MnAl (space group P4/mmm) by ML-GGA-PBEsol → resistivity at 300 K 15.7 μΩ cm
Ce3CoGe3 (space group Imm2, no. 44) by ML-GGA-PBEsol → resistivity at 300 K 165 μΩ cm